Rough figures, taken from calculations and perturbed at random

monoclinic HfO2, N on O's site next to Nb on Hf's site
functional: approximate HSE06
binding energy (positive if they attract) (Fermi level at the conduction band's bottom): 0.15 eV